Surrogate-model predictions

θ-Al2O3 in C2/m, interstitial F next to interstitial vanadium (V, which isn't a vacancy); estimated HSE06 (remark: shallow levels aren't counted); (+2/+1) thermodynamic transition level above the valence band edge 0.49 eV
ordered Hf0.5Zr0.5O2 in Pc, no. 7, phosphorus substituting for hafnium next to scandium substituting for hafnium (PHf–ScHf), an ordered alloy; ML-HSE06 (remark: shallow levels aren't counted); (−2/−4) thermodynamic transition level above the valence band edge 5.09 eV
4H-SiC, barium substituting for carbon next to a silicon-site vacancy (BaC–VSi); ML-HSE06 (remark: shallow levels aren't counted); (0/−1) thermodynamic transition level above the valence band edge 1.83 eV
ferroelectric orthorhombic HfO2, niobium substituting for hafnium next to zirconium substituting for hafnium (NbHf–ZrHf); ML-HSE06 (remark: shallow levels aren't counted); (0/−1) thermodynamic transition level above the valence band edge 4.51 eV
zircon-type ZrSiO4, tin substituting for silicon next to tantalum substituting for silicon (SnSi–TaSi); ML-predicted HSE06 (remark: shallow levels aren't counted); (+1/0) thermodynamic transition level above the valence band edge 5.27 eV
fluorite ceric oxide, Fe atom occupying a Ce lattice site complexed with a Sc atom occupying a Ce lattice site; ML-HSE06 (remark: shallow levels aren't counted); (0/−1) thermodynamic transition level above the valence band edge 1.17 eV
baddeleyite (ZrO2), fluorine substituting for oxygen next to tungsten substituting for zirconium (FO–WZr); ML-predicted HSE06 (remark: shallow levels aren't counted); (+3/+2) thermodynamic transition level above the valence band edge 2.74 eV
wurtzite ZnO in P6_3mc, no. 186, beryllium substituting for zinc next to copper substituting for zinc (BeZn–CuZn); ML-HSE06 (remark: shallow levels aren't counted); (+1/0) thermodynamic transition level above the valence band edge 0.2 eV
cubic CaF2, tellurium substituting for fluorine next to tellurium substituting for fluorine (TeF–TeF); ML-predicted HSE06 (remark: shallow levels aren't counted); (+1/0) thermodynamic transition level above the valence band edge 4.11 eV
Cu2O in Pn-3m, Ba on Cu's site next to In on Cu's site; ML-estimated HSE06 (remark: shallow levels aren't counted); (+2/+1) thermodynamic transition level above the valence band edge 0.72 eV
CuAu-I ordered In0.5Ga0.5As in P-4m2, no. 115, calcium substituting for gallium next to calcium substituting for indium (CaGa–CaIn), an ordered alloy; ML-predicted HSE06 (remark: shallow levels aren't counted); (0/−1) thermodynamic transition level above the valence band edge 0.07 eV
α-quartz SiO2 in P3_221, no. 154, nitrogen substituting for oxygen next to an interstitial iron atom (N_O–Fe_i); estimated HSE06 (remark: shallow levels aren't counted); (+1/0) thermodynamic transition level above the valence band edge 3.72 eV
zinc-blende AlAs, germanium substituting for aluminum next to an aluminum-site vacancy (GeAl–VAl); ML-estimated HSE06 (remark: shallow levels aren't counted); (−1/−2) thermodynamic transition level above the valence band edge 1.08 eV
diamond cubic Si in Fd-3m, Ag on Si's site next to interstitial Cu; ML-estimated HSE06 (remark: shallow levels aren't counted); (+1/0) thermodynamic transition level above the valence band edge 0.41 eV
zinc-blende BN, silicon substituting for boron next to titanium substituting for boron (SiB–TiB); ML-predicted HSE06 (remark: shallow levels aren't counted); (0/−1) thermodynamic transition level above the valence band edge 5.58 eV
wurtzite AlN in P6_3mc, no. 186, carbon substituting for aluminum next to silicon substituting for nitrogen (CAl–SiN); surrogate HSE06 (remark: shallow levels aren't counted); (+4/+2) thermodynamic transition level above the valence band edge 1.11 eV
bixbyite In2O3 in Ia-3, no. 206, calcium substituting for indium next to zinc substituting for indium (CaIn–ZnIn); ML-estimated HSE06 (remark: shallow levels aren't counted); (−1/−2) thermodynamic transition level above the valence band edge 1.5 eV
α-quartz GeO2, copper substituting for germanium next to an interstitial potassium atom (Cu_Ge–K_i); estimated HSE06 (remark: shallow levels aren't counted); (0/−1) thermodynamic transition level above the valence band edge 2.68 eV
2H-WSe2 in P63/mmc, Mg on W's site next to P on Se's site; surrogate HSE06 (remark: shallow levels aren't counted); (+1/0) thermodynamic transition level above the valence band edge 0.07 eV
zinc-blende ZnSe in F-43m, C on Se's site next to interstitial C; estimated HSE06 (remark: shallow levels aren't counted); (+1/0) thermodynamic transition level above the valence band edge 0.17 eV
anatase (TiO2), beryllium substituting for titanium next to fluorine substituting for oxygen (BeTi–FO); ML-estimated HSE06 (remark: shallow levels aren't counted); (+1/−1) thermodynamic transition level above the valence band edge 1.14 eV
rutile SnO2 in P4_2/mnm, no. 136, lithium substituting for tin next to an interstitial nickel atom (Li_Sn–Ni_i); ML-HSE06 (remark: shallow levels aren't counted); (+1/−1) thermodynamic transition level above the valence band edge 1.29 eV
wurtzite GaN, yttrium substituting for gallium next to a gallium-site vacancy (YGa–VGa); ML-HSE06 (remark: shallow levels aren't counted); (+1/0) thermodynamic transition level above the valence band edge 0.62 eV
molybdenite (MoS2) in P6_3/mmc, no. 194, lithium substituting for molybdenum next to sodium substituting for molybdenum (LiMo–NaMo); estimated HSE06 (remark: shallow levels aren't counted); (0/−1) thermodynamic transition level above the valence band edge 0.06 eV
hexagonal La2O3, chlorine substituting for oxygen next to an interstitial nickel atom (Cl_O–Ni_i); ML-estimated HSE06 (remark: shallow levels aren't counted); (+4/+3) thermodynamic transition level above the valence band edge 0.73 eV
diamond-cubic Ge in Fd-3m, no. 227, tellurium-vacancy complex (TeGe–VGe); ML-HSE06 (remark: shallow levels aren't counted); (−1/−2) thermodynamic transition level above the valence band edge 0.43 eV